{"formula": "V24In8O47", "sg": "Pm", "xc": "ML-HSE06", "estimated band gap with spin-orbit coupling [eV]": 1.7}
{"formula": "CF₂", "sg": "Pnma, orthorhombic", "xc": "ML-HSE06", "estimated band gap with spin-orbit coupling [eV]": 7.1}
{"formula": "Tl₂BaSeF₆", "sg": "I4/mmm, tetragonal", "xc": "ML-GW (G0W0@r²SCAN)", "estimated band gap with spin-orbit coupling [eV]": 4.2}
{"formula": "Bi₄Po₃S₃", "sg": "R3m, rhombohedral", "xc": "ML-r²SCANh", "estimated band gap with spin-orbit coupling [eV]": 0.1}
{"formula": "Be₆Co₂O₈(NH₂)F", "sg": "C2, monoclinic", "xc": "ML-r2SCAN", "estimated band gap with spin-orbit coupling [eV]": 1.6}
{"formula": "BSe", "sg": "P3̄m1, trigonal", "xc": "ML-HSE06", "estimated band gap with spin-orbit coupling [eV]": 2.6}
{"formula": "La2Ir4SnCr3", "sg": "P-4m2", "xc": "ML-r2SCAN", "estimated band gap with spin-orbit coupling [eV]": 0.0}
{"formula": "BaLu₂Se₂F₄", "sg": "Pnma, orthorhombic", "xc": "ML-HSE06", "estimated band gap with spin-orbit coupling [eV]": 3.4}